orthorhombic LaPrGa6O12 [Pna21] by ML-r2SCAN → average lattice thermal conductivity κ_L at 300 K without isotope scattering (Boltzmann transport equation, r2SCAN) 1.60 W/mK
triclinic Y6TeO12 [P-1] by ML-r2SCAN → average lattice thermal conductivity κ_L at 300 K without isotope scattering (Boltzmann transport equation, r2SCAN) 5.8 W/mK
triclinic Sc3Ta3Bi2Se2O14 [P-1], temperature: 300 by ML-r2SCAN → average lattice thermal conductivity κ_L at 300 K without isotope scattering (Boltzmann transport equation, r2SCAN) 2.27 W/mK
hexagonal Cs2SnGe3O9 [P63/m], at 300 K by ML-r2SCAN → lattice thermal conductivity κ_pure of isotopically pure material 1.81 W/mK